Compound, Functional, Hole barrier from AlInAs2 into CdS [eV]
AlInAs2 (100) [zincblende (110)] on a hexagonal CdS (10-10) substrate, ML-r²SCAN+rVV10 with HSE06 band edges, 1.22